Estimated by a model fitted to DFT

Task: estimate the estimated r2SCAN+rVV10 result for 3C-Ag(111) on a cubic SrCl₂(111) substrate (remark: this method failed a lab check: work of separation).
Answer: work of separation 0.4 J/m²

Q: What does estimated r2SCAN+rVV10 give for cubic LuS(100) on a tetragonal CuInS₂(101) substrate (remark: this method failed a lab check: work of separation)?
A: The work of separation is 1.6 J/m².

Q: What does estimated r2SCAN+rVV10 give for cubic YbHg(100) on a cubic NaCl(100) substrate (remark: this method failed a lab check: work of separation)?
A: The work of separation is 0.4 J/m².

Task: estimate the estimated r2SCAN+rVV10 result for P42/mnm TiO2(100) on Fm-3m KH(110).
Answer: work of separation 0.5 J/m²

Q: What does estimated r2SCAN+rVV10 give for face-centered cubic Ac(110) on a tetragonal CuAl₂(110) substrate?
A: The work of separation is 2.2 J/m².

Q: What does estimated r2SCAN+rVV10 give for P4/mmm FeNi(101) on F-43m AlP(110) (remark: this method failed a lab check: work of separation)?
A: The work of separation is 2.1 J/m².

Q: What does estimated r2SCAN+rVV10 give for Im-3m W(110) on P6/mmm YSi2(11-20)?
A: The work of separation is 3.5 J/m².

Task: estimate the estimated r2SCAN+rVV10 result for inverse perovskite Ti₃InN(100) on a tetragonal Pt₂Si(100) substrate.
Answer: work of separation 3.4 J/m²

Task: estimate the estimated r2SCAN+rVV10 result for orthorhombic BaAg₂(112) on a tetragonal CdZnTe₂(112) [zincblende (110)] substrate (remark: this method failed a lab check: work of separation).
Answer: work of separation 1 J/m²

Task: estimate the estimated r2SCAN+rVV10 result for TiSi₂(001) [Cmcm] on an orthorhombic Bi₂TeO₆(110) substrate (remark: this method failed a lab check: work of separation).
Answer: work of separation 2.5 J/m²

Task: estimate the estimated r2SCAN+rVV10 result for trigonal HfTe₂(0001) on a cubic RbBr(110) substrate (remark: this method failed a lab check: work of separation).
Answer: work of separation 0.2 J/m²

Q: What does estimated r2SCAN+rVV10 give for bcc Cr(110) on a tetragonal FeGa₃(111) substrate (remark: this method failed a lab check: work of separation)?
A: The work of separation is 3.2 J/m².

Task: estimate the estimated r2SCAN+rVV10 result for cubic TaC(100) on a full-Heusler Co₂MnGe(100) substrate.
Answer: work of separation 3.5 J/m²

Task: estimate the estimated r2SCAN+rVV10 result for Pm-3m VRh3(110) on Cc Cu2SiS3(010) (remark: this method failed a lab check: work of separation).
Answer: work of separation 3.1 J/m²

Q: What does estimated r2SCAN+rVV10 give for zinc-blende BN(110) on a monoclinic Cu₂SiS₃(010) substrate?
A: The work of separation is 1.1 J/m².

Task: estimate the estimated r2SCAN+rVV10 result for Pm-3m Ba3SnO(110) on Fd-3m ZrW2(110).
Answer: work of separation 1.8 J/m²